Formula, Symmetry, Case, Method, Remark, Result
InSe, #194, substitutional Mg impurity at the In site (Mg_In), "an ML model of the study of a defect (r²SCAN+rVV10, against HSE06's band edges)", further charges may be stable, E_f(defect) at EF = (EV + EC)/2 for the most favorable chemical potentials 1.01 eV
AgAu2TaSe4, #111, Na in an interstitial position (Na_i), "an ML model of the study of a defect (r²SCAN+rVV10, against HSE06's band edges)", further charges may be stable, E_f(defect) at EF = (EV + EC)/2 for the most favorable chemical potentials 1.33 eV
Sc3IrO6, #148, H in an interstitial position (H_i), "an ML model of the study of a defect (r²SCAN, against HSE06's band edges)", further charges may be stable, E_f(defect) at EF = (EV + EC)/2 for the most favorable chemical potentials 2.03 eV
HfSnSi2O7, #5, "substitutional As impurity at the O site (As_O), growth conditions most conducive to defect formation", ML-r²SCAN with HSE06 band edges, further charges may be stable, formation energy for EF in the middle of the band gap 3.01 eV